Estimated by a model fitted to DFT

rutile TiO2 in P42/mnm, Mn on Ti's site next to interstitial H by ML-HSE06 -> binding energy (positive if they attract) (Fermi level at mid-gap) 0.11 eV
Ge, titanium–chlorine complex (Ti_Ge–Cl_i) by estimated HSE06 -> binding energy (positive if they attract) (Ti_Ge(0) + Cl_i(+1) → Ti_Ge–Cl_i(+1)) 0.62 eV
alpha-quartz O2Si, sulfur–beryllium complex (S_O–Be_i) by surrogate HSE06 -> binding energy (positive if they attract) (Fermi level at the valence band's top) -1.49 eV
3C-SiC in F-43m, Cl on C's site next to interstitial Li by surrogate HSE06 -> binding energy (positive if they attract) (Cl_C(+3) + Li_i(+1) → Cl_C–Li_i(+4)) -1.34 eV
wurtzite AlN in P63mc, Zr on Al's site next to interstitial Na by ML-HSE06 -> binding energy (positive if they attract) (Zr_Al(+1) + Na_i(+1) → Zr_Al–Na_i(+2)) -0.4 eV
diamond cubic Si in Fd-3m, Pd on Si's site next to Pd on Si's site by ML-estimated HSE06 -> binding energy (positive if they attract) (between neutral defects) 1.27 eV
monoclinic ZrO2 in P21/c, Hf on Zr's site next to interstitial Be by ML-HSE06 -> binding energy (positive if they attract) (Fermi level at the host's own trapped hole's level) 0.04 eV
HfO2 in Pca21, interstitial F next to interstitial Mn by surrogate HSE06 -> binding energy (positive if they attract) (F_i(0) + Mn_i(+4) → F_i–Mn_i(+4)) 0.67 eV
theta-Al2O3 in C2/m, selenium–zinc complex (Se_O–Zn_Al) by ML-predicted HSE06 -> binding energy (positive if they attract) (between neutral defects) 1.69 eV
beta-Si3N4 in P63/m, Cd on Si's site next to Ti on Si's site by ML-HSE06 -> binding energy (positive if they attract) (Cd_Si(-2) + Ti_Si(-1) → Cd_Si–Ti_Si(-3)) -1.03 eV
monoclinic Ga2O3, chlorine–sodium complex (Cl_O–Na_i) by ML-HSE06 -> binding energy (positive if they attract) (Cl_O(+1) + Na_i(+1) → Cl_O–Na_i(+2)) -0.34 eV
GaN, lanthanum–phosphorus complex (La_Ga–P_N) by ML-HSE06 -> binding energy (positive if they attract) (La_Ga(0) + P_N(0) → La_Ga–P_N(0)) -0.38 eV